Estimates from a network trained on simulations (not simulated directly).

ML-r²SCAN+rVV10 gives Ba1 In2 K2 Se6 Si1 (space group P-1, triclinic) a formation energy of -1.18 eV/atom.

ML-r²SCAN+rVV10 gives KTbS2 (space group R-3m) a formation energy of -2.22 eV/atom.

ML-r²SCAN+rVV10 gives C4H8N10O4 (space group P21/c) a formation energy of -0.13 eV/atom.

ML-r²SCAN0 gives barium titanium copper oxide (Ba4Ti4Cu6O21) (space group Pmmm, orthorhombic) a formation energy of -2.17 eV/atom.

ML-r²SCAN+U predicts that copper nickel osmium sulfide (Cu4NiOs7S24) (space group P-3m1, trigonal) has a formation energy of -0.33 eV/atom.

ML-HSEsol predicts that rubidium zirconium oxide (RbZr3O6) (space group P-1, triclinic) has a formation energy of -3.26 eV/atom.

ML-r²SCAN predicts that intermetallic Sc2Cu3Rh8Au3 (space group C2/m, monoclinic) has a formation energy of -0.28 eV/atom.

ML-r²SCAN+rVV10 gives Ce1 Cs1 Ge1 S5 (space group Ama2, orthorhombic) a formation energy of -1.28 eV/atom.

ML-r²SCAN predicts that SrAu6Ga2 (space group C2/m) has a formation energy of -0.35 eV/atom.

ML-r²SCAN predicts that thulium silver antimonide (Tm3Ag3Sb4) (space group I-43d, cubic) has a formation energy of -0.66 eV/atom.

ML-r²SCAN+rVV10 gives Rb2PuI2Cl4 (space group C2/m) a formation energy of -1.98 eV/atom.

ML-r²SCANh predicts that Ca2 N1 O3 P1 (space group Pnma, orthorhombic) has a formation energy of -2.64 eV/atom.

ML-r²SCAN+rVV10 predicts that strontium yttrium scandium sulfide (Sr3YScS6) (space group P2_13, cubic) has a formation energy of -2.39 eV/atom.

ML-B3LYP gives zirconium titanium tin carbide (ZrTiSnC) (space group P-3m1, trigonal) a formation energy of -0.82 eV/atom.

ML-HSE gives Cd3InAlO6 (space group R3m) a formation energy of -1.59 eV/atom.

ML-GGA-PBEsol predicts that titanium molybdenum nitride (Ti3MoN5) (space group Cm, monoclinic) has a formation energy of -1.42 eV/atom.

ML-r²SCAN+rVV10 gives Cl3 Cs1 F1 Ga1 O3 S1 (space group P1, triclinic) a formation energy of -1.77 eV/atom.

ML-r²SCAN predicts that intermetallic RuMnPd (space group Cmcm, orthorhombic) has a formation energy of -0.15 eV/atom.

ML-r²SCAN predicts that Al3 Fe2 Mn2 Si5 Y3 (space group Pmm2, orthorhombic) has a formation energy of -0.52 eV/atom.

ML-r²SCAN gives Sc3Ru2ZrGe2 (space group Cmcm) a formation energy of -0.73 eV/atom.

ML-r²SCAN predicts that cadmium cerium protactinium phosphide (Cd2CePaP4) (space group P2/m, monoclinic) has a formation energy of -0.89 eV/atom.

ML-r²SCAN+rVV10 gives calcium lanthanum indium nitride (Ca2LaInN) (space group P4/mmm, tetragonal) a formation energy of -0.91 eV/atom.

ML-r²SCAN gives Al1 As4 Cd1 Ga1 Si1 (space group P222_1, orthorhombic) a formation energy of -0.34 eV/atom.

ML-GGA-PBEsol predicts that scandium yttrium telluride (ScYTe) (space group F-43m, cubic) has a formation energy of -0.76 eV/atom.

ML-r²SCAN+rVV10 predicts that ordered Sr1.5Ca0.5Si (space group C2/m, monoclinic) has a formation energy of -0.40 eV/atom.

ML-r²SCAN+rVV10 gives Sr2Ca2H5N (space group I-42m) a formation energy of -0.74 eV/atom.

ML-r²SCAN+U gives Gd1 Mg1 O12 Pa1 Ti3 Tl2 (space group C2/m, monoclinic) a formation energy of -3.07 eV/atom.

ML-r²SCAN predicts that intermetallic Ba6NiAg (space group P-31c, trigonal) has a formation energy of -0.03 eV/atom.

ML-r²SCAN predicts that Gd8Pd7CO28 (space group R-3c) has a formation energy of -2.04 eV/atom.

ML-HSE predicts that CaTeO4 (space group Cmmm) has a formation energy of -1.71 eV/atom.

ML-r²SCAN predicts that intermetallic Mg4Zn4CuIr (space group P-6m2, hexagonal) has a formation energy of -0.19 eV/atom.

ML-HSE gives nickel tungsten sulfide (Ni2W9S27) (space group P-62m, hexagonal) a formation energy of -0.66 eV/atom.